A fitted model's guesses for possibly hypothetical materials

crystal & space group & method & result \\
\hline
Cs$_{2}$CuS$_{2}$O$_{6}$ & P222, orthorhombic & ML-HSE06 & electronic permittivity 2.58 \\
Ca$_{6}$MgZn$_{5}$(131) surface & Cmmm, orthorhombic & ML-r²SCAN & work function 3.04 eV \\